rhombohedral Rb3HfF7 [R3m]; ML-HSE06; predicted band gap 8.06 eV
tetragonal Sr2YMnO5 [P-42_1m]; ML-HSE06; predicted band gap 2.77 eV
tetragonal LuYCu2O4 [P4/nbm]; ML-DD-r²SCANH with spin-orbit coupling; predicted band gap 3.67 eV
LaIN2 [P212121]; an ML model of an optimally tuned hybrid with spin-orbit coupling; predicted band gap 3.32 eV